Surrogate-model predictions

Formula & Method & Remark & W_sep [J m⁻²] \\
\hline
R-3c Ga2O3(01-12) with a Pm-3m FeNi3(110) overlayer & ML-predicted r2SCAN+rVV10 & this method failed a lab check: work of separation & 2.16 \\
Fm-3m Ag(100) with a P6/mmm HfB2(11-20) overlayer & ML-predicted r2SCAN+rVV10 & - & 2.8 \\
P-6m2 MoP(10-10) on I4/mcm Hf2Si(001) & ML-predicted r2SCAN+rVV10 & - & 4.34 \\
Fm-3m SrF2(110) with a C2/m Pt3Si(10-1) overlayer & ML-predicted r2SCAN+rVV10 & this method failed a lab check: work of separation & 1 \\
P6_3/mmc Tm(0001) with a P6/mmm HfB2(0001) overlayer & ML-predicted r2SCAN+rVV10 & - & 5.1 \\
Pnma TcP3(100) on P-3m1 MgAl2C2(10-11) & ML-predicted r2SCAN+rVV10 & - & 1.12 \\
P6/mmm YGa2(0001) on Im-3m Ta(110) & ML-predicted r2SCAN+rVV10 & - & 3.4 \\
P-6m2 ZrTe(10-11) on P4/mmm TaRu(101) & ML-predicted r2SCAN+rVV10 & - & 2.96 \\
Pm-3m Cu3Au(110) on Pbcn Rh2O3(100) & ML-predicted r2SCAN+rVV10 & this method failed a lab check: work of separation & 2.26 \\
K-terminated KMgF3(001) with a La(001) overlayer & ML-predicted r2SCAN+rVV10 & this method failed a lab check: a work of adhesion's change between two substrates & 0.41 \\
R-3m KErS2(0001) with a Pbcn Mo2C(101) overlayer & ML-predicted r2SCAN+rVV10 & this method failed a lab check: work of separation & 0.57 \\
C2/m CuNbO3(110) with a Pa-3 PdSb2(100) overlayer & ML-predicted r2SCAN+rVV10 & this method failed a lab check: work of separation & 0.65 \\
Im-3m W(110) on I4/mcm W2B(211) & ML-predicted r2SCAN+rVV10 & - & 6.36 \\
Pnma Ir2Si(001) on Fm-3m ScSb(100) & ML-predicted r2SCAN+rVV10 & - & 2.26 \\
I-42d SiO2(100) with a Cmc2_1 BaMgF4(010) overlayer & ML-predicted r2SCAN+rVV10 & - & 1.38 \\
Pmmn Cu3Al(021) with a P-6m2 WN(0001) overlayer & ML-predicted r2SCAN+rVV10 & - & 4.7 \\